{"compound": "RhCoS4", "space_group": "I-42m, No. 121", "method": "ML-r2SCAN+rVV10", "elastic constant (C44) [GPa]": 58.2}
{"compound": "Zr4Zn3Co2Cu", "space_group": "Imm2, No. 44", "method": "ML-r2SCAN", "elastic constant (C44) [GPa]": 52.1}
{"compound": "Sm3Tm3Fe2Se12", "space_group": "Cmm2, No. 35", "method": "ML-r2SCAN+U", "elastic constant (C44) [GPa]": 26.5}
{"compound": "BaBe2P2", "space_group": "P-3m1", "method": "ML-r2SCAN", "elastic constant (C44) [GPa]": 47.8}
{"compound": "Er12Fe2CoSn6Sb9", "space_group": "P3m1, No. 156", "method": "ML-r2SCAN", "elastic constant (C44) [GPa]": 43.5}
{"compound": "CaLaCuSeS2", "space_group": "Cmcm, No. 63", "method": "ML-r2SCAN+rVV10", "elastic constant (C44) [GPa]": 0.8}
{"compound": "InTiTaO6", "space_group": "P4_2nm, No. 102", "method": "ML-r2SCAN+U", "elastic constant (C44) [GPa]": 96.1}
{"compound": "SrPtN", "space_group": "P4_2/mmc, No. 131", "method": "ML-r2SCAN", "elastic constant (C44) [GPa]": 31.9}
{"compound": "Y4ScTeSeS", "space_group": "P4/nmm, No. 129", "method": "ML-r2SCAN", "elastic constant (C44) [GPa]": 34.8}
{"compound": "Ta6Mn2Cr3Ir6", "space_group": "Ama2, No. 40", "method": "ML-r2SCAN", "elastic constant (C44) [GPa]": 111.8}
{"compound": "Ba3Ca3AgRh2Au", "space_group": "P-3m1", "method": "ML-r2SCAN", "elastic constant (C44) [GPa]": 11.2}
{"compound": "La2Ir2Ge2B", "space_group": "C2/m, No. 12", "method": "ML-r2SCAN", "elastic constant (C44) [GPa]": 56.8}